Values estimated by a neural network for materials that may not exist.

Within ML-hybrid DFT (HSE06), amorphous GaAsTe (atomic ratio Ga:As:Te = 8:44:48) (remark: a learned potential made the glass) is found to have an estimated bandgap energy with band tails omitted of 1.39 eV.
Within ML-r2SCAN+D3, amorphous GeSiTe (atomic ratio Ge:Si:Te = 10:8:82) (remark: a learned potential made the glass) is found to have an estimated bandgap energy with band tails omitted of 0.98 eV.
Within ML-hybrid DFT (HSE06), amorphous GaTeSe (atomic ratio Ga:Te:Se = 30:51:19) (remark: a learned potential made the glass) is found to have an estimated bandgap energy with band tails omitted of 1.59 eV.
Within ML-hybrid DFT (HSE06), amorphous Sr66Si26Al8 oxide (remark: a learned potential made the glass) is found to have an estimated gap with tail states of 4.71 eV.